Neural-network predictions for real and hypothetical materials:

When interstitial O diffusion in Y5In2O2 (Imma) (path: the easiest) is calculated with ML-r2SCAN+rVV10 on a learned potential's paths, the migration energy barrier is 1.2 eV.

We ran ML-r2SCAN on a learned potential's paths on interstitial K diffusion in K2Cu(NO3)4 (P21/c) (ion charge: 1, path: the easiest) and found that its migration energy barrier is 0.5 eV.

We ran ML-HSE06 on a learned potential's paths on migration of the Zn vacancy in ordered ZnS0.25Se0.75 (R3m) (ion charge: 2, path: the easiest) and found that its migration energy barrier is 1.2 eV.

When interstitial Ni diffusion in LaMg2Ni9 (R-3m) (path: the easiest) is calculated with ML-r2SCAN on a learned potential's paths, the migration energy barrier is 0.6 eV.

We ran ML-r2SCAN+rVV10 on a learned potential's paths on migration of the Si vacancy in C14H6F8Si (C2/c) (ion charge: 2, path: the easiest) and found that its migration energy barrier is 2.1 eV.

When O migration by the vacancy mechanism in Ba2Hf3Ti4Sn7O24 (P-4m2) (charge: -2, path: the easiest) is calculated with ML-r2SCAN on a learned potential's paths, the migration energy barrier is 0.7 eV.

When Si migration by the vacancy mechanism in PdSi2 (P6422) (path: the easiest) is calculated with ML-r2SCAN on a learned potential's paths, the migration energy barrier is 0.4 eV.

When migration of the As vacancy in As2Se3 (P21/m) (ion charge: 3, path: the easiest) is calculated with ML-HSE06 on a learned potential's paths, the migration energy barrier is 0.8 eV.

When migration of the Te vacancy in Ti5As2Te8 (P-3m1) (path: the easiest) is calculated with ML-r2SCAN+rVV10 on a learned potential's paths, the migration energy barrier is 1.3 eV.

When migration of the Tl vacancy in TlMg5Cl11 (R3m) (ion charge: 1, path: the easiest) is calculated with ML-HSE06 on a learned potential's paths, the migration energy barrier is 0.9 eV.

We ran ML-r2SCAN on a learned potential's paths on migration of the Ti vacancy in Ti7Mo (Im-3m) (path: the easiest) and found that its migration energy barrier is 0.4 eV.

We ran ML-r2SCAN+rVV10 on a learned potential's paths on Ta migration by the vacancy mechanism in Ta3Pd3Te14 (P21/m) (path: the easiest) and found that its migration energy barrier is 2.3 eV.

When migration of the Th vacancy in Li2ThTe3 (C2/m) (ion charge: 2, path: the easiest) is calculated with ML-HSE06 on a learned potential's paths, the migration energy barrier is 1.3 eV.

When migration of the Ra vacancy in Ra2CuO3 (Immm) (ion charge: 2, path: the easiest) is calculated with ML-r2SCAN on a learned potential's paths, the migration energy barrier is 1.4 eV.

When migration of the O vacancy in Al8Ge3Pb3O24 (R3m) (ion charge: -2, path: the easiest) is calculated with ML-r2SCAN on a learned potential's paths, the migration energy barrier is 1.2 eV.

We ran ML-r2SCAN on a learned potential's paths on Zn migration by the interstitial mechanism in GdZn9Bi3 (Ia-3) (path: the easiest) and found that its migration energy barrier is 0.2 eV.